Estimates, from a fitted model

For each compound: ML-estimated bulk modulus K [GPa]; ML-estimated atomic volume [Å³]; ML-estimated heat of formation [eV/atom]
Si0.93Al0.07O1.984H0.019, 71, 13.14, -3.12
Sn5Au6, 85, 21.6, -0.14
Ca2PO3V, 105, 14.03, -2.65
Ca3Cr2As2H2O12, 99, 11.42, -2.32
Nb2Ge0.92As0.08C, 206, 14.04, -0.60
Ba0.68La0.32FeO2.833, 141, 13.00, -2.55
TlAlTe2, 23.0, 30.8, -0.52
praseodymium trihydride, 75, 10.88, -0.60
Te12H2O25, 43.4, 14.30, -1.09
Nd3ReO8, 141, 13.53, -3.12
Rb6GdGaBr4O4, 26.2, 28.1, -2.16
CeSc8Te2, 60, 25.0, -0.62
ZrSeO4, 64, 14.55, -2.33
Gd2Dy2V2O11, 122, 13.49, -3.39
Ta2Ni4O9 (P-3c1, #165), 187, 10.49, -2.11
Co2OSO3, 85, 11.80, -1.36
Zn0.9Fe0.1Se, 62, 22.7, -0.80
Re3As4, 174, 16.43, -0.15
Rb4SnBr6, 11.3, 38.2, -1.67
HgAl2O4, 178, 10.84, -2.58
Lu2SrAl1.9Dy0.1O7, 187, 11.18, -3.64
ScO2, 197, 10.66, -3.31
ScInTe3, 26.8, 32.1, -0.88
HfTe, 107, 22.9, -0.80
Sc2AlC, 101, 16.84, -0.69
Fe0.25Zn0.75, 105, 13.52, -0.04
ErCdHSe2S, 46.8, 22.4, -1.19
Cr3Pd2N, 207, 12.27, -0.33
CeFeO3, 166, 11.97, -2.88
MgP2Br2O11, 30.8, 13.97, -1.29
Hf3Sb2, 114, 21.9, -0.67
Cu1.06Mn0.98As0.48Sb0.48, 64, 16.98, -0.15